# ML estimates for real and hypothetical materials (not simulated directly)

We ran ML-r²SCAN on B₆LaMn₂ in Immm and found that its elastic tensor component C66 is 201 GPa.
When As10Te3 in R-3m is calculated with ML-r2SCAN+rVV10, the mean phonon frequency is 130 cm⁻¹.
When HMg₂O₅P in P1̄ is calculated with ML-r2SCAN with spin–orbit coupling, the valence-band linear Rashba/Dresselhaus spin-splitting coefficient is 0.000 eV Å.
When Ba₆OSe₅ in C2/m is calculated with ML-r2SCAN+rVV10, the ∂Eg/∂p is -41 meV/GPa.
We ran ML-r²SCAN on AuHfYZn₂Zr₃ in Pmmn and found that its CIELAB lightness L* is 79.
We ran ML-r²SCAN on HfVRhPd in Pmmm and found that its magnetization M is 0.00 μB per atom.
When RbCa(CO3)F in P4mm is calculated with ML-GW (G0W0 from r2SCAN), the predicted spin-orbit-corrected direct band-gap energy is 8.2 eV.
When PNa2O(OH) in I4mm is calculated with ML-r2SCAN shifted to the HSE06 gap, the n at 589 nm is 1.7.
We ran ML-r2SCAN+rVV10 on a V_{Zn}⁰ center in Cs₃P₁₁Sn₃Zn₃ in P2/c and found that its change in net spin moment caused by a single vacancy is 0.00 μB.
We ran ML-r²SCAN on AgGaMg₂S₄ in I4̄2m and found that its largest longitudinal piezoelectric stress constant is 0.3 C/m².
When Zr2TaRu3 in Cmmm is calculated with ML-r²SCAN, the Poisson's ratio is 0.33.
When Ac₁₅Hf₁₂In₅N₃₂ in P3̄m1 is calculated with ML-r²SCAN, the hydrostatic bulk modulus is 139 GPa.